{"compound": "Hf-Ir-Al compound Hf₃IrAl₂", "space_group": "P4mm", "method": "ML-r2SCAN meta-GGA", "plasma frequency [eV]": 3.36}
{"compound": "a-SiO₂/a-HfO₂ interface with Rb–Ge oxide interlayer (cation ratio 75:25)", "method": "ML-r2SCAN meta-GGA", "remark": "a learned potential made the glass; this method failed a lab check; the HfO2 is largely crystalline", "threshold shift [V]": -1.631}
{"compound": "CuAlSiSe₄", "space_group": "I-4", "method": "ML-r2SCAN meta-GGA", "mean lattice thermal conductivity with one isotope of each element at 300 K by the Boltzmann equation in r2SCAN [W/(m K)]": 6.4}
{"compound": "LaRh2 on BP(001)", "method": "ML-r2SCAN meta-GGA", "interface energy [J/m²]": 0.33}
{"compound": "Y₃ScSi₄Ag₂", "space_group": "Cmmm", "method": "ML-r2SCAN meta-GGA", "predicted band gap [eV]": 0.00}
{"compound": "KNaBeH4", "space_group": "P63", "method": "ML-r2SCAN meta-GGA", "shear modulus [GPa]": 13.6}
{"compound": "ScGe deposited on AlSb (110)", "method": "ML-r2SCAN meta-GGA", "interface energy [J/m²]": 0.50}
{"compound": "Ag3V on amorphous HfSiO4 with 7 O/nm² between them", "method": "ML-r2SCAN meta-GGA", "remark": "a learned potential made the glass; this method failed a lab check", "effective work function [eV]": 5.34}
{"compound": "In₀.₅Al₀.₃₁₂₅Ga₀.₁₈₇₅P/In₀.₇₅Al₀.₁₈₇₅Ga₀.₀₆₂₅P heterostructure (substrate: GaAs(110))", "method": "ML-HSE06+SOC", "remark": "this method failed a lab check", "electron barrier from the first layer into the second [eV]": -0.11}
{"compound": "Al0.375Ga0.625Sb/In0.625Al0.375As0.5Sb0.5 on GaSb(001)", "method": "ML-HSE06+SOC", "remark": "this method failed a lab check", "electron barrier from the first layer into the second [eV]": -0.52}
{"compound": "bismuth ruthenium selenide BiRuSe", "space_group": "P2₁/c", "system": "F-for-Se substitution (F_Se)", "method": "ML-DD-RSH-CAM", "remark": "further charges may be stable", "transition level above valence band (+1/0) [eV]": 0.41}
{"compound": "amorphous 37.9La₂O₃·37.2SiO₂·24.8PbO", "method": "ML-r2SCAN meta-GGA", "remark": "a learned potential made the glass", "static dielectric constant": 19.1}